Predictions of a model fitted to DFT

According to ML-r²SCAN, ordered Ba0.25Ca0.75ZrSe3 in Pm has a mean lattice thermal conductivity with one isotope of each element at 300 K by the Boltzmann equation in r2SCAN of 1.31 W/(m K).